Estimated by a model fitted to DFT

ML-HSE06 gives the Ga_As substitutional defect directly beside the Sc-on-Ga substitution in zinc-blende GaAs a pair binding energy for a Fermi level at the conduction band's bottom of 0 eV.
ML-predicted HSE06 predicts that the I-on-O substitution as a nearest neighbour of interstitial Cr in α-Al2O3 has a binding energy (positive if they attract) (between neutral defects) of 1.5 eV.
surrogate HSE predicts that a pair made of vanadium at an interstitial site and Na at an interstitial site in m-HfO2 has an association energy (isolated defects minus complex) for n-type limit, EF = Ec of 0.41 eV.
ML-estimated HSE06 predicts that substitutional hafnium on the zirconium sublattice paired with tin replacing a zirconium atom in monoclinic ZrO2 has an energy gain upon Hf_Zr(0) + Sn_Zr(-2) → Hf_Zr–Sn_Zr(-2) of 0.01 eV.
ML-predicted HSE06 predicts that Fe on Al's site next to Ga on Al's site in wurtzite AlN (space group P63mc) has a pair binding energy for a Fermi level at the conduction band's bottom of -0.01 eV.
ML-predicted HSE06 gives Be in place of one Ga atom next to Mo in place of one Ga atom in β-Ga2O3 (space group C2/m) a binding energy of the 0 complex of 0.55 eV.
ML-estimated HSE06 gives iron in place of one gallium atom next to a chlorine interstitial in hexagonal GaN a neutral complex dissociation energy of 1.02 eV.
ML-estimated HSE06 predicts that Sn on In's site next to interstitial vanadium (V, which isn't a vacancy) in bixbyite In2O3 (space group Ia-3) has a binding energy (positive if they attract) (Sn_In(+1) + vanadium_i(+1) + e⁻ → Sn_In–vanadium_i(+1)) of -0.28 eV.
estimated HSE06 gives Ag replacing a Si atom paired with substitutional Cl on the C sublattice in zinc-blende SiC a binding energy associated with Ag_Si(-2) + Cl_C(+2) → Ag_Si–Cl_C(0) of 3.83 eV.
ML-estimated HSE06 gives the C_O-Cu_i pair in hafnon (HfSiO4) a pair binding energy (C_O(-2) + Cu_i(-1) → C_O–Cu_i(-3)) of 0.45 eV.
surrogate HSE06 predicts that N substituting for Si beside substitutional Be on the Si sublattice in diamond cubic Si has a binding energy (positive if they attract) (Be_Si(-2) + N_Si(+1) → Be_Si–N_Si(-1)) of 1.7 eV.